Machine-learning estimates, not calculations

[ML-r2SCAN] rhombohedral LaAlO3, interstitially diffusing Nb carrying total charge +2: diffusion barrier = 2.03 eV
[estimated r2SCAN] litharge-type SnO, S_O bound to a nearest-neighbour O vacancy [+2]: kinetic barrier to long-range diffusion = 1.53 eV
[estimated r2SCAN] ZnS (F-43m), zirconium hopping via vacancies, zinc-blende, on Zn's site, paired with a vacancy of Zn, charge -2: migration barrier = 1.62 eV
[ML-predicted r2SCAN] Ge, C on interstitial sites in charge state +2, diamond-cubic: migration barrier = 0.5 eV